- Zn(AsF6)2 (space group P-1, no. 2): ML-r2SCAN+rVV10 vibrational free energy (600 K) -61 meV/atom
- MoSeO (space group I-4m2, no. 119): ML-r2SCAN+rVV10 vibrational free energy (600 K) -82 meV/atom